Surrogate-model predictions

[ML-HSE06] ferroelectric orthorhombic HfO2, Be_Hf-F_O complex: binding energy (Fermi level at mid-gap) = 1.09 eV
[surrogate HSE06] wurtzite ZnO, nearest-neighbor pair of a H_i interstitial and a Cr atom at an interstitial site: binding energy of the +1 complex = 0.46 eV
[estimated HSE06] alpha-SnO in P4/nmm, Sb_Sn-Co_i pair: pair binding energy for a Fermi level at the conduction band's bottom = -0.27 eV
[ML-HSE06] wurtzite GaN, lutetium atom occupying a gallium site paired with substitutional rhenium on the gallium sublattice: binding energy (attraction positive) for Lu_Ga(0) + Re_Ga(0) → Lu_Ga–Re_Ga(0) = 0.25 eV
[ML-estimated HSE06] θ-Al2O3, V_Al defect and the C interstitial side by side: stabilization energy of the pair in v_Al(-1) + C_i(+1) → v_Al–C_i(0) = 5.26 eV
[ML-estimated HSE06] hafnon, HfSiO4, 1NN complex of the Lu_Hf substitutional defect with the Si-on-Hf substitution: energy gain upon Lu_Hf(-1) + Si_Hf(-2) → Lu_Hf–Si_Hf(-3) = -0.42 eV
[ML-HSE06] Ge-I, Ag_Ge-V_Ge complex: binding energy of the -2 complex = 2.03 eV
[ML-HSE06] monoclinic ZrO2, complex of an I_O substitution and a missing O atom: binding energy (positive if they attract) (I_O(0) + v_O(0) → I_O–v_O(0)) = 1.01 eV
[estimated HSE06] rhombohedral perovskite LaAlO3, 1NN complex of interstitial Fe with an interstitial Cu atom: binding energy with pair and constituents neutral = 0.6 eV
[ML-HSE06] HfZrO4 in Pc, Cu at a Zr site next to Mg substituting for Hf, an ordered alloy: fixed-charge binding energy (q = -2) = 0.85 eV
[surrogate HSE06] InGaZnO4 in P2/m, As at a site normally held by Ga with the Fe_Ga substitutional defect as its nearest neighbour, an ordered alloy: binding energy (positive if they attract) (As_Ga(+1) + Fe_Ga(0) → As_Ga–Fe_Ga(+1)) = 0.74 eV
[surrogate HSE06] β-Ga2O3, Sn substituting for Ga next to an extra, interstitial Cr atom: binding energy (Fermi level at the host's own trapped hole's level) = -1.24 eV
[estimated HSE06] c-Si, Pd occupying one Si site paired with Pt substituting for Si at nearest-neighbour distance: binding energy for E_F pinned at the conduction band's bottom = 1.02 eV
[ML-HSE06] 4H-SiC, 1NN complex of a single O atom replacing Si with Sc substituting for Si: binding energy for all-neutral constituents = 2.11 eV
[ML-HSE06] zinc-blende SiGe in F-43m, interstitial Cr paired with Zr on the Si sublattice at nearest-neighbour distance, an ordered alloy: binding energy when E_F lies at the conduction band's bottom = 0.39 eV
[ML-HSE06] β-Si3N4 in P63/m, Si on N's site next to Te on N's site: binding energy for E_F pinned at the valence band's top = -0.43 eV
[ML-predicted HSE06] zinc-blende ZnS, La_Zn substitutional defect paired with an interstitial O atom at nearest-neighbour distance: binding energy (positive if they attract) (Fermi level at the valence band's top) = 0.22 eV
[estimated HSE06] zinc-blende GaSb, Si atom occupying a Sb site beside Ca on the Ga site: charge-neutral pair binding energy = 0.08 eV
[ML-estimated HSE06] bulk hexagonal BN, O_N-Sn_B complex: binding energy (positive if they attract) (between neutral defects) = 4.62 eV
[ML-estimated HSE06] bulk 2H-WSe2, Ta occupying one W site and Li on the W sublattice side by side: binding energy of the complex formed via Li_W(-1) + Ta_W(-1) → Li_W–Ta_W(-2) = -0.06 eV
[estimated HSE06] bulk 2H-MoS2, P on the S sublattice adjacent to one Sn atom in place of a host Mo atom: neutral-state association energy = 0.31 eV
[ML-predicted HSE06] bixbyite In2O3 in Ia-3, 1NN complex of Ca occupying one In site with Y substituting for In: equilibrium binding energy at the conduction band's bottom = 0.01 eV
[ML-predicted HSE06] zinc-blende GaP, Al on Ga's site next to Ti on Ga's site: binding energy (positive if they attract) (Al_Ga(0) + Ti_Ga(0) → Al_Ga–Ti_Ga(0)) = 0.02 eV
[ML-HSE06] wurtzite AlN, Ge on Al's site next to In on Al's site: complex binding energy, Ge_Al(-1) + In_Al(0) → Ge_Al–In_Al(-1) = 0.17 eV